Estimated by a model fitted to DFT

Cmcm NiB(010) on Pmmn Ag3Sn(001) by estimated r2SCAN+rVV10 -> W_sep 2.12 J/m^2
orthorhombic ZrGe₂(010)/tetragonal CuGaS₂(110) junction by estimated r2SCAN+rVV10 (remark: this method failed a lab check: work of separation) -> W_sep 1.62 J/m^2
orthorhombic PtSi(101)/tetragonal Ir₃Si(110) junction by estimated r2SCAN+rVV10 -> W_sep 4.26 J/m^2
orthorhombic Bi₂TeO₅(100)/tetragonal Sr₃Ti₂O₇(001) junction by estimated r2SCAN+rVV10 -> W_sep 0.96 J/m^2
Cd(0001)/Y₂SiO₅(001) by estimated r2SCAN+rVV10 (remark: this method failed a lab check: a work of adhesion's change between two substrates) -> W_sep 0.63 J/m^2
orthorhombic CoB(001)/tetragonal Zr₅Te₄(100) junction by estimated r2SCAN+rVV10 -> W_sep 1.93 J/m^2
orthorhombic Cu₂GeTe₃(121)/orthorhombic NiGe(001) junction by estimated r2SCAN+rVV10 -> W_sep 1.25 J/m^2
cubic K₃AuO(100)/tetragonal WO₃(001) junction by estimated r2SCAN+rVV10 -> W_sep 0.66 J/m^2
I4/mmm TiAl3(001) on P212121 Ag2GeO3(001) by estimated r2SCAN+rVV10 (remark: this method failed a lab check: work of separation) -> W_sep 2.96 J/m^2
Pnnm NiSb2(101) on P6/mmm CoSn(0001) by estimated r2SCAN+rVV10 -> W_sep 2.31 J/m^2
rhombohedral PdCoO₂(0001)/tetragonal MoSi₂(101) junction by estimated r2SCAN+rVV10 -> W_sep 5.19 J/m^2
cubic Cr(100)/cubic HoHg(100) junction by estimated r2SCAN+rVV10 -> W_sep 2.59 J/m^2